Output of a DFT surrogate (not calculations):

Zr4TiSiSn2O16 in F-43m by ML-r2SCAN meta-GGA (remark: without LO-TO splitting) -> highest optical phonon frequency at Γ 827 cm-1
RbNaS2O7 in P-1 by ML-r2SCAN meta-GGA (remark: without LO-TO splitting) -> highest optical phonon frequency at Γ 1300 cm-1
CdMgH<sub>6</sub> in R-3, #148 by ML-r2SCAN+U (remark: without LO-TO splitting) -> highest optical phonon frequency at Γ 2349 cm-1
Mg<sub>8</sub>Se<sub>7</sub>S in F-43m, #216 by ML-r2SCANh (remark: without LO-TO splitting) -> highest optical phonon frequency at Γ 336 cm-1
Fe<sub>5</sub>Al<sub>6</sub>Ba<sub>2</sub>Te<sub>3</sub>O<sub>28</sub> in P2<sub>1</sub>, #4 by ML-r2SCAN meta-GGA (remark: without LO-TO splitting) -> highest optical phonon frequency at Γ 820 cm-1
GaScZnO<sub>4</sub> in R3m, #160 by ML-r2SCANh (remark: without LO-TO splitting) -> highest optical phonon frequency at Γ 688 cm-1
Fe<sub>2</sub>Ni<sub>2</sub>OSe<sub>2</sub>F<sub>2</sub> in I4/mmm, #139 by ML-r2SCAN meta-GGA (remark: without LO-TO splitting) -> highest optical phonon frequency at Γ 467 cm-1
Ag<sub>5</sub>Ga<sub>5</sub>Cd<sub>3</sub>Be<sub>2</sub>S<sub>15</sub> in Cm, #8 by ML-r2SCAN+rVV10 (remark: without LO-TO splitting) -> highest optical phonon frequency at Γ 545 cm-1
BeNaP in P4/nmm, #129 by ML-r2SCAN meta-GGA (remark: without LO-TO splitting) -> highest optical phonon frequency at Γ 596 cm-1
Mo<sub>4</sub>SrMg<sub>3</sub>O<sub>16</sub> in P1, #1 by ML-r2SCAN meta-GGA (remark: without LO-TO splitting) -> highest optical phonon frequency at Γ 965 cm-1
VTi<sub>2</sub>Ca<sub>3</sub>N<sub>6</sub> in P-1, #2 by ML-r2SCAN meta-GGA (remark: without LO-TO splitting) -> highest optical phonon frequency at Γ 833 cm-1
Ba10Al3Ga2Bi5Te25 in Cc by ML-r2SCAN+rVV10 (remark: without LO-TO splitting) -> highest optical phonon frequency at Γ 334 cm-1